Estimates from a network trained on simulations for real and hypothetical materials

formula	symmetry	case	theory	formation energy [eV]
P	R-3m	neutral P vacancy, P-rich	ML-r2SCAN+rVV10	1.27
W10V12Mn2N19	F-43m	neutral N-site vacancy, N-rich	ML-DFT (r2SCAN)	0.50
Rb2CaCeO4	P2/m	neutral Ce vacancy, Ce-rich	ML-DFT (r2SCAN)	14.20
Fe8MgW3	R3m	neutral Fe-site vacancy, Fe-rich	ML-DFT (r2SCAN)	2.09